| Crystal | Symmetry | Theory | Calculated density [g/cc] |
|---|---|---|---|
| monoclinic Cs2Ir2SnSe6 | C2/m | ML-r2SCAN+rVV10 | 6.7 |